AlCuHf (Amm2)
functional: ML-r2SCAN
B_0: 141 GPa